Ba₃Mg₃As₂N₂ (space group P6₃/mmc, hexagonal) (for T = 300 K) was studied in ML-r²SCAN+rVV10, where its isochoric heat capacity equals 1.61 MJ/(m³ K).
Within ML-r²SCAN, BaHf6TiN10 (space group I4/mmm) (at 300 K) is found to have an isochoric heat capacity of 2.39 MJ/(m³ K).
NaLiAl₂Te₄ (space group P1̄, triclinic) (for T = 300 K) was studied in ML-r²SCAN, where its isochoric heat capacity equals 1.24 MJ/(m³ K).
ScAl₃InGa₃P₈ (space group C2/m, monoclinic) (for T = 300 K) was studied in ML-r²SCAN, where its isochoric heat capacity equals 1.70 MJ/(m³ K).
Within ML-r²SCAN, Mg₂Cu₄Si₂TeSe₆S (space group P6₃/mmc, hexagonal) (for T = 300 K) is found to have an isochoric heat capacity of 1.73 MJ/(m³ K).
GaAu7S2O18 (space group P4/mbm) (at 300 K) was studied in ML-r²SCAN, where its isochoric heat capacity equals 2.27 MJ/(m³ K).
Within ML-r²SCAN, BaAgO₂ (space group P1̄, triclinic) (for T = 300 K) is found to have an isochoric heat capacity of 2.07 MJ/(m³ K).
Ba₂Ca₃SnS₆ (space group C2/m, monoclinic) (for T = 300 K) was studied in ML-r²SCAN+rVV10, where its isochoric heat capacity equals 1.48 MJ/(m³ K).
BaBi₃CuS₆ (space group Pmc2₁, orthorhombic) (for T = 300 K) was studied in ML-r²SCAN, where its isochoric heat capacity equals 1.55 MJ/(m³ K).
Within ML-r²SCAN, Ni₂YbBiO₆ (space group R3̄, rhombohedral) (for T = 300 K) is found to have an isochoric heat capacity of 2.78 MJ/(m³ K).
Within ML-r²SCAN+U, Sr₄FeO₆ (space group C2/c, monoclinic) (for T = 300 K) is found to have an isochoric heat capacity of 2.39 MJ/(m³ K).
CsVSe2 (space group Pmm2) (at 300 K) was studied in ML-r²SCAN+rVV10, where its isochoric heat capacity equals 1.22 MJ/(m³ K).
Within ML-r²SCAN, KHoSe₂ (space group R3̄m, rhombohedral) (for T = 300 K) is found to have an isochoric heat capacity of 1.41 MJ/(m³ K).
Cs2Te (space group P42/mnm) (at 300 K) was studied in ML-r²SCAN, where its isochoric heat capacity equals 0.96 MJ/(m³ K).
Sc₃Pb₂OF₁₅ (space group P4/mbm, tetragonal) (for T = 300 K) was studied in ML-r²SCAN, where its isochoric heat capacity equals 2.43 MJ/(m³ K).
Within ML-r²SCAN, CaTiSeO₆ (space group P312, trigonal) (for T = 300 K) is found to have an isochoric heat capacity of 2.49 MJ/(m³ K).
S₂F (space group P1, triclinic) (for T = 300 K) was studied in ML-r²SCAN+rVV10, where its isochoric heat capacity equals 1.71 MJ/(m³ K).
Ca₃C₃Se (space group P1, triclinic) (for T = 300 K) was studied in ML-r²SCAN, where its isochoric heat capacity equals 1.71 MJ/(m³ K).
CdMn₂UO₆ (space group P2₁2₁2₁, orthorhombic) (for T = 300 K) was studied in ML-r²SCAN+U, where its isochoric heat capacity equals 2.68 MJ/(m³ K).
C16H12N2OS (space group P-1) (at 300 K) was studied in ML-r²SCAN+rVV10, where its isochoric heat capacity equals 1.67 MJ/(m³ K).
Ca₆TeSe₂S₃ (space group P2₁2₁2₁, orthorhombic) (for T = 300 K) was studied in ML-r²SCAN+rVV10, where its isochoric heat capacity equals 1.54 MJ/(m³ K).
Hg₂Ge₂SbP₃ (space group Pnnm, orthorhombic) (for T = 300 K) was studied in ML-r²SCAN, where its isochoric heat capacity equals 1.55 MJ/(m³ K).
La₃LiGeSe₇ (space group C2, monoclinic) (for T = 300 K) was studied in ML-r²SCAN+rVV10, where its isochoric heat capacity equals 1.52 MJ/(m³ K).
Na₂GaO₂(OH) (space group C2/c, monoclinic) (for T = 300 K) was studied in ML-r²SCAN, where its isochoric heat capacity equals 2.60 MJ/(m³ K).
ScGeBO₅ (space group P2₁2₁2₁, orthorhombic) (for T = 300 K) was studied in ML-r²SCAN, where its isochoric heat capacity equals 2.64 MJ/(m³ K).
Within ML-r²SCAN, CuYS2 (space group P3m1) (at 300 K) is found to have an isochoric heat capacity of 1.88 MJ/(m³ K).
SrSi2O5 (space group Cmce) (at 300 K) was studied in ML-r²SCAN, where its isochoric heat capacity equals 2.58 MJ/(m³ K).
CaNi₃S₄O₁₆ (space group C222, orthorhombic) (for T = 300 K) was studied in ML-r²SCAN, where its isochoric heat capacity equals 2.37 MJ/(m³ K).
Ag₂BAlSe₄ (space group I4̄, tetragonal) (for T = 300 K) was studied in ML-r²SCAN+rVV10, where its isochoric heat capacity equals 1.72 MJ/(m³ K).
SrZnAsF (space group P4/nmm, tetragonal) (for T = 300 K) was studied in ML-r²SCAN, where its isochoric heat capacity equals 2.04 MJ/(m³ K).
Pr₆Zr₉Sc₈Be₆O₄₅ (space group P2/m, monoclinic) (for T = 300 K) was studied in ML-r²SCAN, where its isochoric heat capacity equals 2.60 MJ/(m³ K).
CuScBr₂ (space group Ama2, orthorhombic) (for T = 300 K) was studied in ML-r²SCAN, where its isochoric heat capacity equals 1.59 MJ/(m³ K).